Rough figures, taken from calculations and perturbed at random.

Checked the approximate r²SCAN lowest energy found relative to the nearest pair (charge +2, 3.15 Å apart) for a defect pair of F on the O site and B on the Be site in wurtzite beryllia (P6_3mc) (remark: B_Be–F_O can rearrange into a lower defect) and got -0.50 eV.
Here the lowest energy found relative to the nearest pair (charge 0, 4.77 Å apart) for a vacancy of S next to a vacancy of S in 2H-MoS2 (P63/mmc) is given by approximate r²SCAN as 0.12 eV.
Within approximate r²SCAN, the lowest energy found relative to the nearest pair (charge -1, 4.37 Å apart) for a defect pair of Y on the Al site and Be on the Al site in 2H-aluminum nitride comes to 0.0 eV.
For a defect pair of F on the N site and Al on the Ga site in hexagonal gallium(III) nitride, the lowest energy found relative to the nearest pair (charge +2, 3.23 Å apart) at the approximate r²SCAN level of theory is 0.03 eV.
The lowest energy found relative to the nearest pair (charge +1, 3.08 Å apart) for Ga on Al's site next to S on N's site in wurtzite AlN (P63mc), according to approximate r²SCAN, is 0.1 eV.
Turning to a defect pair of F on the O site and Al on the Zr site in HZO (Pc, chemically ordered alloy), the approximate r²SCAN lowest energy found relative to the nearest pair (charge 0, 4.79 Å apart) amounts to about 0.8 eV.
The entry for a defect pair of Mo on the In site and C on the O site in c-indium(III) oxide (remark: a level of C_O–Mo_In may be missing) records the approximate r²SCAN lowest energy found relative to the nearest pair (charge +1, 4.98 Å apart) as 2.5 eV.
Turning to a defect pair of C at a substitutional site and As at a substitutional site in diamond cubic silicon, the approximate r²SCAN lowest energy found relative to the nearest pair (charge +1, 4.52 Å apart) amounts to -0.58 eV.
The approximate r²SCAN number for the lowest energy found relative to the nearest pair (charge 0, 5.45 Å apart) of Sn on Si's site next to Sn on Si's site in diamond cubic Si (Fd-3m) is about 0.1 eV.
Entry for a defect pair of Ti on the Zr site and N on the O site in monoclinic zirconium dioxide (P2_1/c): approximate r²SCAN lowest energy found relative to the nearest pair (charge -1, 4.05 Å apart) = about 0.17 eV.
Approximate r²SCAN lowest energy found relative to the nearest pair (charge -2, 4.41 Å apart) for F on O's site next to a vacancy of Sc in cubic Sc2O3 (Ia-3): about 0.7 eV.
